LaPd5 on top of BeTe(110) | ML-r²SCAN with HSE06 band edges (remark: this method failed a lab check) | φBn: 1.80 eV
N32SiZr31 (space group Pm-3m, cubic) | ML-r2SCAN meta-GGA | predicted energy gap: 0.00 eV
O5Si2Sn (space group I41/amd, tetragonal) | ML-r²SCAN+rVV10 | E_form: -2.57 eV atom⁻¹
AuCu on top of Si(111) | ML-r²SCAN with HSE06 band edges (remark: this method failed a lab check) | φBn: 0.70 eV
V3Sb on β-Ga2O3(001) | ML-r²SCAN with HSE06 band edges (remark: this method failed a lab check) | φBn: 0.11 eV
InKSb4 (space group C2, monoclinic), temperature: 300 | ML-r²SCAN+rVV10 | r2SCAN-BTE orientationally averaged lattice thermal conductivity at 300 K in the isotopically pure limit: 0.99 W/(m K)
AgNScY2(111) surface (space group P4/mmm, tetragonal) | an ML model of the study of adsorption in HSE06+D4 (starting from r²SCAN's structures) | energy change on oxygen adsorption using the HSE06 hybrid functional with Grimme's D4 dispersion: -3.57 eV
Ba3P6O6N8 (space group P-3), (10-10) surface, from the bulk band edges | ML-r2SCAN meta-GGA | valence band maximum below the vacuum level: 5.04 eV